{"formula": "Hf2S(10-10) (P6_3/mmc) on a Ca2SiO4(010) (Pnma) substrate, coincidence cell 2", "xc": "ML-r2SCAN+rVV10 with HSE06 band edges", "remark": "this method failed a lab check", "electron barrier height [eV]": 1.49}
{"formula": "Cu(100) (Fm-3m) on a PbS(100) (Fm-3m) substrate", "xc": "ML-r2SCAN+rVV10 with HSE06 band edges", "remark": "this method failed a lab check", "electron barrier height [eV]": -0.22}
{"formula": "Lu(0001) (P6_3/mmc) on a ZnSe2(100) (Pa-3) substrate", "xc": "ML-r2SCAN+rVV10 with HSE06 band edges", "remark": "this method failed a lab check", "electron barrier height [eV]": 0.80}
{"formula": "P6/mmm ScB2(10-11) on I-42d CuBS2(110)", "xc": "ML-r2SCAN+rVV10 with HSE06 band edges", "remark": "this method failed a lab check", "electron barrier height [eV]": 1.25}
{"formula": "P63/mmc Er(10-10) on R-3 BiI3(01-12)", "xc": "ML-r2SCAN+rVV10 with HSE06 band edges", "remark": "this method failed a lab check; 4f levels left out", "electron barrier height [eV]": 0.47}
{"formula": "YRh2(111) (Fd-3m) on a K2SiF6(111) (Fm-3m) substrate", "xc": "ML-r2SCAN+rVV10 with HSE06 band edges", "remark": "this method failed a lab check", "electron barrier height [eV]": 1.91}
{"formula": "ZrGe2(001) (Cmcm) on an AgAlSe2(101) (I-42d) substrate", "xc": "ML-r2SCAN+rVV10 with HSE06 band edges", "remark": "this method failed a lab check", "electron barrier height [eV]": 0.86}
{"formula": "Pnma Co2Si(001) on R-3m YOF(0001)", "xc": "ML-r2SCAN+rVV10 with HSE06 band edges", "remark": "this method failed a lab check", "electron barrier height [eV]": 3.11}
{"formula": "P-3m1 TiTe2(0001) on Pnnm OsSb2(110)", "xc": "ML-r2SCAN+rVV10 with HSE06 band edges", "remark": "this method failed a lab check", "electron barrier height [eV]": 0.16}
{"formula": "ThP(100) (Fm-3m) on a ZnAl2O4(111) (Fd-3m) substrate", "xc": "ML-r2SCAN+rVV10 with HSE06 band edges", "remark": "this method failed a lab check", "electron barrier height [eV]": 1.33}
{"formula": "Fm-3m LaTe(100) on F-43m InP(111)A, fit 4", "xc": "ML-r2SCAN+rVV10 with HSE06 band edges", "remark": "this method failed a lab check", "electron barrier height [eV]": 0.21}
{"formula": "MgB2(10-11) (P6/mmm) on a FeAs2(101) (Pnnm) substrate", "xc": "ML-r2SCAN+rVV10 with HSE06 band edges", "remark": "this method failed a lab check", "electron barrier height [eV]": 0.74}
{"formula": "Fm-3m Pt(100) on P-31m CaSb2O6(10-11)", "xc": "ML-r2SCAN+rVV10 with HSE06 band edges", "remark": "this method failed a lab check", "electron barrier height [eV]": 1.48}
{"formula": "Pnnm PtGe2(010) on P63mc AlN(10-10)", "xc": "ML-r2SCAN+rVV10 with HSE06 band edges", "remark": "this method failed a lab check", "electron barrier height [eV]": 2.80}
{"formula": "MoN(10-10) (P6_3mc) on a PrOCl(001) (P4/nmm) substrate", "xc": "ML-r2SCAN+rVV10 with HSE06 band edges", "remark": "this method failed a lab check; 4f levels left out", "electron barrier height [eV]": 1.86}
{"formula": "YNi2(110) (Fd-3m) on a ZrO2(001) (P4_2/nmc) substrate, coincidence cell 3", "xc": "ML-r2SCAN+rVV10 with HSE06 band edges", "remark": "this method failed a lab check", "electron barrier height [eV]": 1.05}
{"formula": "PdCoO2(0001) (R-3m) on a DyNiSb(110) (F-43m) substrate", "xc": "ML-r2SCAN+rVV10 with HSE06 band edges", "remark": "this method failed a lab check; 4f levels left out", "electron barrier height [eV]": 0.28}
{"formula": "Mg(10-10) (P6_3/mmc) on a Bi2Te3(0001) (R-3m) substrate", "xc": "ML-r2SCAN+rVV10 with HSE06 band edges", "remark": "this method failed a lab check", "electron barrier height [eV]": -0.85}
{"formula": "Zr5Te4(110) (I4/m) on an AlAs(110) (F-43m) substrate", "xc": "ML-r2SCAN+rVV10 with HSE06 band edges", "remark": "this method failed a lab check", "electron barrier height [eV]": 0.78}
{"formula": "VN(100) (Fm-3m) on a TiCoSb(110) (F-43m) substrate", "xc": "ML-r2SCAN+rVV10 with HSE06 band edges", "remark": "this method failed a lab check", "electron barrier height [eV]": 0.67}
{"formula": "Mg(0001) (P6_3/mmc) on a CuInTe2(110) (I-42d) substrate, coincidence cell 2", "xc": "ML-r2SCAN+rVV10 with HSE06 band edges", "remark": "this method failed a lab check", "electron barrier height [eV]": 0.21}
{"formula": "MnPt(001) (P4/mmm) on an YOF(0001) (R-3m) substrate", "xc": "ML-r2SCAN+rVV10 with HSE06 band edges", "remark": "this method failed a lab check", "electron barrier height [eV]": 2.60}
{"formula": "P63/mmc Sm(0001) on R-3m NaHF2(01-12)", "xc": "ML-r2SCAN+rVV10 with HSE06 band edges", "remark": "this method failed a lab check; 4f levels left out", "electron barrier height [eV]": 1.32}
{"formula": "Mo(111) (Im-3m) on a Ba3In2O6(001) (I4/mmm) substrate", "xc": "ML-r2SCAN+rVV10 with HSE06 band edges", "remark": "this method failed a lab check", "electron barrier height [eV]": -0.40}